Estimates, from a fitted model

# ML-estimated Young's modulus [GPa]; ML-estimated Debye temperature Θ_D [K]; ML-estimated heat of formation [eV/at.]
CdH10N12C16, 13.9, 232, 0.24
Ta0.7Fe0.3, 251, 306, -0.08
SrTm2CuO5 (Pnma), 176, 410, -3.1
EuHo2NbO7, 201, 421, -3.6
Ti0.95Sc0.05C0.994, 442, 919, -1.0
Ca2Zr2Sn3O12, 211, 512, -2.9
GaIrTi2, 190, 348, -0.71
Ag2S0.86Se0.14, 30.6, 149, -0.12
TiGe (Pnma), 194, 476, -0.68
Bi2Si2O7, 107, 362, -2.3
TiNb4BN4, 447, 633, -1.3
B4Si (R-3m), 329, 1112, -0.07
Ti3Si0.58Ge0.42C2, 320, 738, -0.9
Te4As2S, 29.3, 156, -0.05
Zn3Sb4Pd2O15, 172, 432, -1.5
Na24Ge136, 72, 281, -0.03